Learned estimates of DFT results for possibly hypothetical materials (not calculations).

Compound, Functional, Remark, Work of separation W_sep [J m⁻²]
double-layer PdCl2O6, ML-r²SCAN+rVV10, this method failed a lab check, 0.300
double-layer PtS, ML-r²SCAN+rVV10, this method failed a lab check, 0.544
double-layer ZrPSe3, ML-r²SCAN+rVV10, this method failed a lab check, 0.279
double-layer PbPS3, ML-r²SCAN+rVV10, this method failed a lab check, 0.255